Surrogate-model predictions

Formula & Symmetry & Case & Theory & Result \\
\hline
CdTe & F-43m & Sn atom at an interstitial site in the 0 charge state, zinc-blende & ML-estimated r2SCAN & rate-limiting migration barrier 0.63 eV \\
GaSb & - & P_Ga with a neighbouring V_Ga [-1], zinc-blende & estimated r2SCAN & rate-limiting migration barrier 1.97 eV \\
YOF & R-3m & B migration by the vacancy mechanism, rhombohedral, on Y's site, paired with a vacancy of Y, charge -3 & ML-estimated r2SCAN & migration barrier 2.44 eV \\
AlN & P63mc & interstitial Lu in charge state +1, wurtzite & ML-predicted r2SCAN & migration barrier 1.62 eV \\
In2O3 & - & -2 state of W_In bound to a nearest-neighbour In vacancy, bixbyite & estimated r2SCAN & migration barrier 3.08 eV \\
NiSi2 & Fm-3m & Bi migration by the vacancy mechanism, fluorite-type, on Si's site, paired with a vacancy of Si & surrogate r2SCAN & hopping barrier for long-range diffusion 2.16 eV \\
Ge & Fd-3m & vacancy-mediated strontium diffusion, diamond-cubic, on Ge's site, paired with a vacancy of Ge, charge +2 & estimated HSE06 & hopping barrier for long-range diffusion 2.31 eV \\
ZrO2 & - & interstitially diffusing W [+2], tetragonal & ML-r2SCAN & migration energy 2.51 eV \\
Si & Fd-3m & Lu atom at an interstitial site with charge +1, diamond-cubic & estimated r2SCAN & energy barrier for diffusion (excluding formation) 1.65 eV \\
Al2O3 & - & Ga interstitial carrying total charge -1, corundum & ML-HSE06 & diffusion barrier 1.63 eV \\
ZrSiO4 & I41/amd & migration of interstitial antimony, zircon-type, charge +1 & ML-r2SCAN & rate-limiting migration barrier 0.61 eV \\
SiC & F-43m & Bi migration by the vacancy mechanism, 3C, on C's site, paired with a vacancy of C, charge 0 & ML-estimated r2SCAN & energy barrier for diffusion (excluding formation) 5.74 eV \\
GeO2 & - & Fe(i)(+1), rutile & ML-estimated r2SCAN & activation energy for migration 0.4 eV \\
GaN & P63mc & tungsten migration by the vacancy mechanism, wurtzite, on Ga's site, paired with a vacancy of Ga, charge 0 & surrogate r2SCAN & migration enthalpy 2.74 eV \\
Y2O3 & - & Te interstitial in charge state +6, bixbyite & estimated HSE06 & rate-limiting migration barrier 2.65 eV \\
C & Fd-3m & substitutional Fe on the C sublattice diffusing with a C vacancy in the +2 charge state, diamond-cubic & ML-r2SCAN & long-range migration barrier 8.73 eV \\